Estimated by a model fitted to DFT

At the estimated r2SCAN+rVV10 level, F-43m SiC (110) covered by Pnma GdScO3 (100) shows an ideal work of separation (W_sep) of 2.74 J/m².

According to estimated r2SCAN+rVV10, R-3c AlF3 (10-14) covered by R-3m PdCoO2 (01-15) (remark: this method failed a lab check: work of separation) has an ideal work of separation (W_sep) of 0.84 J/m².

According to estimated r2SCAN+rVV10, I4/mmm Pt2Si(112) on P63/mmc Os(10-11) has an ideal work of separation (W_sep) of 4.42 J/m².

According to estimated r2SCAN+rVV10, Fm-3m TaN (100) covered by Fd-3m LiZn (111) has an ideal work of separation (W_sep) of 1.49 J/m².

According to estimated r2SCAN+rVV10, Pmn21 WTe2 (001) covered by P42/mnm IrO2 (100) has an ideal work of separation (W_sep) of 0.47 J/m².

At the estimated r2SCAN+rVV10 level, I-42m Cu2CdSiTe4(110) on Pnma ThSe2(101) shows an ideal work of separation (W_sep) of 0.47 J/m².

At the estimated r2SCAN+rVV10 level, P-4m2 HgCdTe2 (112) [zincblende (110)] covered by Fm-3m ZrB12 (110) (remark: this method failed a lab check: work of separation) shows an ideal work of separation (W_sep) of 1.41 J/m².

According to estimated r2SCAN+rVV10, Pm-3m YAg (110) covered by Immm Nb3B4 (101) has an ideal work of separation (W_sep) of 3.38 J/m².

At the estimated r2SCAN+rVV10 level, Cmcm BaZnOS (110) covered by Pm-3m TiTc (110) (remark: this method failed a lab check: work of separation) shows an ideal work of separation (W_sep) of 2.55 J/m².

According to estimated r2SCAN+rVV10, Pnma YScO3 (100) covered by Fm-3m Co2MnAl (110) (remark: this method failed a lab check: work of separation) has an ideal work of separation (W_sep) of 1.85 J/m².

At the estimated r2SCAN+rVV10 level, Fd-3m Co3O4 (110) covered by R3m BaTiO3 (11-20) shows an ideal work of separation (W_sep) of 2.42 J/m².

According to estimated r2SCAN+rVV10, Pm-3m TlBr (100) covered by I-42d CuBS2 (101) has an ideal work of separation (W_sep) of 0.41 J/m².